# Properties predicted by machine learning (not calculations)

ML-DFT-HSE06 predicts that a substitutional I impurity at the Te site in ruthenium ditelluride (Pnnm, orthorhombic) (remark: further charges may be stable) has a transition level above valence band (+1/0) of 0.66 eV. ML-DFT-HSE06 gives Sb on As's site in Al3SbAs2 (Imm2) (remark: further charges may be stable) a transition level above valence band (+1/0) of 0.01 eV. ML-r²SCAN+rVV10 with HSE06 band edges predicts that As on the In site in In2AsP (I-42d, tetragonal) (remark: further charges may be stable) has a transition level above valence band (+1/0) of 0.74 eV. ML-DFT-HSE06 predicts that a substitutional S impurity at the N site in SrSi6N8 (Imm2, orthorhombic) (remark: further charges may be stable) has a transition level above valence band (+1/0) of 3.81 eV. ML-DFT-HSE06 gives a substitutional Mn impurity at the Sc site in scandium tungsten nitride ScWN3 (P2_1/m, monoclinic) (remark: further charges may be stable) a transition level above valence band (+1/0) of 0.62 eV. ML-r²SCAN with HSE06 band edges gives Mg vacancy in Mg3SbP (C2/m) (remark: further charges may be stable) a transition level above valence band (+1/0) of 0.13 eV. ML-r²SCAN with HSE06 band edges predicts that Ca on the Cd site in calcium cadmium antimonide Ca2CdSb2 (Pnma, orthorhombic) (remark: further charges may be stable) has a transition level above valence band (+1/0) of 0.01 eV. ML-DFT-HSE06 gives Pm on Zn's site in ZnV2O6 (C2/m) (remark: further charges may be stable; 4f levels left out) a transition level above valence band (+1/0) of 2.67 eV. ML-r²SCAN with HSE06 band edges predicts that a Te vacancy in rubidium tellurite (P2_1/c, monoclinic) (remark: further charges may be stable) has a transition level above valence band (+1/0) of 1.58 eV. ML-DFT-HSE06 predicts that a Cl vacancy in SrC2O2Cl2 (R3c, rhombohedral) (remark: further charges may be stable) has a transition level above valence band (+1/0) of 3.19 eV. ML-DD-RSH-CAM predicts that Bi on the Gd site in gadolinium bismuth oxide GdBiO4 (C2/c, monoclinic) (remark: further charges may be stable) has a transition level above valence band (+1/0) of 1.43 eV. ML-r²SCAN+rVV10 with HSE06 band edges predicts that a Bi vacancy in barium bismuth arsenide Ba6Bi3As (P2_1/c, monoclinic) (remark: further charges may be stable) has a transition level above valence band (+1/0) of 1.04 eV.